Machine-learning estimates for possibly hypothetical materials (not simulated directly)

* TlRh3O4Cl2 in #38: ML-r2SCAN+rVV10 distance to the next conduction band 0.2 eV